Surrogate-model predictions

Compound & Theory & Remark & Work of separation [J m⁻²] \\
\hline
TaN (10-10) [P-6m2]/ErAuSn (110) & ML-predicted r²SCAN+rVV10 & this method failed a lab check: work of separation & 1.85 \\
Hf-terminated HfB2 (0001)–Cd (0001) interface & ML-predicted r²SCAN+rVV10 & this method has passed no lab check, and failed one on pairs that react & 3.1 \\